Surrogate-model predictions

## PaN(111) [Fm3̄m] deposited on Ti₂C(111) [Fd3̄m]
ML-predicted r²SCAN+rVV10 results
separation work: 4.36 J m-2

## ZrO₂(001) [P4₂/nmc] deposited on Ag₂O₃(010) [Fdd2]
ML-predicted r²SCAN+rVV10 results
separation work: 1.96 J m-2

## YMg(100) [Pm3̄m] deposited on CuInS₂(110) [I4̄2d]
ML-predicted r²SCAN+rVV10 results
remark: this method failed a lab check: work of separation
separation work: 2.7 J m-2

## P3m1 CuScS2(11-20) on P-4m2 HgCdTe2(112) [zincblende (110)]
ML-predicted r²SCAN+rVV10 results
separation work: 0.57 J m-2

## Ag(110) [Fm3̄m] deposited on Ge₂Sb₂Te₅(0001) [P3̄m1]
ML-predicted r²SCAN+rVV10 results
remark: this method failed a lab check: work of separation
separation work: 0.88 J m-2

## NiAl(110) [Pm3̄m] deposited on Li₃Sb(110) [Fm3̄m]
ML-predicted r²SCAN+rVV10 results
remark: this method failed a lab check: work of separation
separation work: 1.43 J m-2

## NbTe₄(110) [P4/mcc] deposited on MoTe₂(0001) [P6₃/mmc]
ML-predicted r²SCAN+rVV10 results
remark: this method failed a lab check: work of separation
separation work: 0.23 J m-2

## HfW₂(110) [Fd3̄m] deposited on CsS(101) [Immm]
ML-predicted r²SCAN+rVV10 results
remark: this method failed a lab check: work of separation
separation work: 1.3 J m-2